These calculated values have been blurred a little, so none is exact

{"formula": "alpha-quartz SiO2", "sg": "P3221", "case": "F interstitial beside a N_O substitution", "xc": "approximate HSE06", "remark": "N_O–F_i can rearrange into a lower defect", "distance of the +1/0 level below the conduction band [eV]": 5.94}
{"formula": "monoclinic ZrO2", "sg": "P21/c", "case": "nearest-neighbour configuration of the Ga-on-Zr substitution and the V_O defect", "xc": "approximate HSE06", "+2/+1 thermodynamic level below the CBM [eV]": 4.62}
{"formula": "4H-SiC", "case": "nearest-neighbor pair of a Be_Si substitution and substitutional boron on the carbon sublattice", "xc": "approximate HSE06", "remark": "B_C–Be_Si can rearrange into a lower defect", "charge transition level (-1/-2) below the conduction band minimum [eV]": 1.14}